Predictions of a model fitted to DFT for materials that may not exist (not calculations)

At the ML-DFT-r2SCAN level, Al2Ni3Ru4 (C2/m) shows an estimated energy band gap of 0.00 eV.